{"compound": "Sr (111)–Sr-ended orthorhombic perovskite-structured SrZrO3 (101) interface", "method": "ML-r2SCAN+rVV10 with HSE06 band edges", "Φ_Bn [eV]": 0.73}